Estimates, from a fitted model

For each compound: ML-estimated bandgap [electronvolts]; ML-estimated bulk modulus [GPa]; ML-estimated volume per atom [Å³]; ML-estimated Debye temperature θ_D [kelvins]
Cs0.8Rb0.2Cl: 7.92 18 35.6 168
KYbZnO₃: 3.71 90 14.26 355
F₀.₉₄Cr₀.₀₆: 3.49 9 14.15 192
monoclinic CsCa₂ClO₆ (P2₁/c): 5.58 48 16.01 323
Cu11Si19: 1.00 110 15.58 453
Ga0.42Bi1.58Se3: 0.70 44 27.4 170
VCuSe₂: 0.58 75 18.03 236
Ba₂Sb₁.₉As₀.₁S₅: 1.91 30 27.9 209
RbAgTiO3: 2.92 64 16.25 274
AsGeTe₃: 0.64 34 29.3 182
P₂Ni₃S₈: 1.72 28 19.55 256
Zr₀.₇Sb₀.₃S₃: 1.86 26 23.7 241
AgIn3S5: 1.76 64 22.6 225
BaTlAsO₃: 3.04 35 20.0 195
K₆PSe₅Br: 2.62 17 32.6 166
Li₂TeCrS₆: 1.41 30 20.2 274
Ag2Al2SiS6: 3.38 46 21.0 278
Ge0.94In0.06S: 1.58 32 21.7 260
Be₀.₉Zn₀.₁SiN₂: 6.20 230 8.65 1080
AgGa₀.₂₈In₀.₇₂Se₂: 1.41 47 26.3 177
Ho2Zn0.1Cu0.9B4O10: 3.41 160 9.55 571
WO₂.₉F₀.₁: 3.12 120 13.67 375
CsAgBi₂Te₄: 0.34 30 35.3 145
CuIn0.92Ga0.08S2: 1.53 68 21.0 279